Machine-learning estimates, not calculations

{"formula": "monoclinic ZrO2", "sg": "P21/c", "case": "F on O's site next to S on O's site", "xc": "ML-predicted HSE06", "remark": "shallow levels aren't counted", "(+7/+5) level measured from the valence band maximum [eV]": 0.85}
{"formula": "wurtzite AlN", "sg": "P63mc", "case": "Fe on Al's site next to Zr on Al's site", "xc": "surrogate HSE06", "remark": "shallow levels aren't counted", "thermodynamic 0/-1 level above the valence band [eV]": 4.84}
{"formula": "beta-Si3N4", "sg": "P63/m", "case": "Ta on the Si sublattice with Nb substituting for Si as its nearest neighbour", "xc": "surrogate HSE06", "remark": "shallow levels aren't counted", "thermodynamic charge transition level (+1/0) from the valence band [eV]": 3.18}
{"formula": "β-Ga2O3", "case": "Mo_Ga-O_i pair", "xc": "ML-HSE06", "remark": "shallow levels aren't counted", "thermodynamic +2/+1 level above the valence band [eV]": 1.36}